Values estimated by a neural network (not calculations)

- La7Ir2S2 (Imm2): ML-DFT (r2SCAN) smallest eigenvalue of the unscreened plasma frequency tensor 1.23 eV
- Y2ScRh3Sb4 (P-4m2): ML-DFT (r2SCAN) smallest eigenvalue of the unscreened plasma frequency tensor 1.77 eV